Estimates for ideal, clean interfaces

Compound; Theory; Remark; Work of separation [J/m2]
Tm(10-10) [P6₃/mmc]/WTe₂(001) [Pmn2₁]; ML-estimated r²SCAN+rVV10; -; 1.7
Fm-3m ZrN(100) on I4/mcm TlInSe2(110); ML-estimated r²SCAN+rVV10; this method failed a lab check: work of separation; 1.3
Mo₂N(001) [I4₁/amd]/Be(10-11) [P6₃/mmc]; ML-estimated r²SCAN+rVV10; -; 3.3
Pnma Pt3Ge2(101) on Fd-3m LuRh2(100); ML-estimated r²SCAN+rVV10; -; 3.4
C2/m Ni3Sn4(001) on Pm-3m NiAl(110); ML-estimated r²SCAN+rVV10; -; 2.2
LiPb(11-20) [R-3m]/BaZnF₄(010) [Cmc2₁]; ML-estimated r²SCAN+rVV10; this method failed a lab check: work of separation; 0.6
Ru₄Si₃(001) [Pnma]/RbErS₂(0001) [R-3m]; ML-estimated r²SCAN+rVV10; this method failed a lab check: work of separation; 0.4
Pm-3m TbHg(100) on Fm-3m NaH(100); ML-estimated r²SCAN+rVV10; this method failed a lab check: work of separation; 0.8